Estimated by a model fitted to DFT

estimated DFT (r2SCAN) run on diamond-cubic elemental silicon, Crᵢ diffusion, charge state +2 finished: migration barrier = 0.85 eV
estimated DFT (r2SCAN) run on tetragonal zirconium oxide, diffusion of zirconium-site strontium via zirconium vacancies, charge state -6 finished: migration barrier = 3.16 eV
ML-predicted DFT (r2SCAN) run on zinc-blende cadmium(II) telluride, Fᵢ diffusion, charge state -1 finished: migration barrier = 0.92 eV
ML-predicted hybrid DFT (HSE06) run on zinc-blende gallium(III) antimonide, Sᵢ diffusion, charge state 0 finished: migration barrier = 0.93 eV